Compound	Space group	Case	Functional	Remark	Result
Pb₃Sb₂Te₂S₄	R-3m	-	ML-r2SCAN+rVV10	-	conduction-band effective mass 0.186 mₑ
Mg₁₅Al₆B₁₂Se₂₈O₁₄	P4/mmm	-	ML-DFT-r2SCAN	-	ΔEf -1.61 eV per atom
ScSbSe3	P21/m	F on Se's site	ML-DFT-HSE06	further charges may be stable	transition level ε(+/0) measured from the VBM 0.69 eV
Ca₇ScTa₁₆Ni₂₈Ir₄	P1	-	ML-DFT-r2SCAN	-	plasma frequency ωp 1.79 eV
CaGa₂As₂	P1	calcium hopping between interstitial positions, ion charge: 2, path: the easiest	ML-HSE06 on a learned potential's paths	-	barrier height for migration 0.71 eV
(0 1 0) LaCr₃ surface	Immm	-	ML-r2SCAN+rVV10	-	workfunction 3.22 eV
amorphous Zr₀.₄₃Si₀.₃₂H₀.₁₄N₀.₁₁ (2.899 g/cm3)	-	-	ML-r2SCAN+rVV10	a learned potential made the glass	modulus of elasticity 182 GPa
Zr₉C₆Bi₂	Cm	-	ML-DFT-r2SCAN	-	ΔEf -0.82 eV per atom
6H-SiC (000-1) contacted by ErAu₂	-	-	ML-DFT-r2SCAN	-	specific interfacial energy 1.85 J m⁻²
Sn₀.₀₉₃₇₅Si₀.₉₀₆₂₅–Si₀.₈₇₅Ge₀.₀₉₃₇₅Sn₀.₀₃₁₂₅ heterointerface on a (001) Si₀.₅Ge₀.₅ substrate	-	-	ML-HSE06 + spin-orbit coupling	this method failed a lab check	valence band lineup (Si₀.₉₀₆₂₅Sn₀.₀₉₃₇₅ measured from Si₀.₈₇₅Ge₀.₀₉₃₇₅Sn₀.₀₃₁₂₅) 0.05 eV
AgCr₂Cl₅	C2/c	-	ML-DFT-r2SCAN	-	estimated VBM–CBM gap 0.97 eV
BaMg(CO3)2	R-3	Eu on Ba's site	ML-DD-RSH-CAM	further charges may be stable	transition level ε(+/0) measured from the VBM 3.77 eV
(3 1 1) B32 LiIn surface	-	-	ML-DFT-PBEsol	-	surface energy per unit area 0.63 J m⁻²
BO	R-3m	(0001) surface	ML-r2SCAN+rVV10	-	ionization potential 6.75 eV
ScGa₂N₃	I4/mmm	temperature: 300	ML-DFT-r2SCAN	-	isotopically pure average lattice thermal conductivity at 300 K (r2SCAN, BTE) 11.1 W/(m K)
Zn₀.₈₁₂₅Mg₀.₁₈₇₅O–In₀.₃₇₅Al₀.₅Ga₀.₁₂₅N heterointerface on a (0001) Al₀.₁₈₇₅Ga₀.₈₁₂₅N substrate	-	-	ML-HSE06 + spin-orbit coupling	this method failed a lab check	valence band lineup (Mg₀.₁₈₇₅Zn₀.₈₁₂₅O measured from In₀.₃₇₅Al₀.₅Ga₀.₁₂₅N) -0.18 eV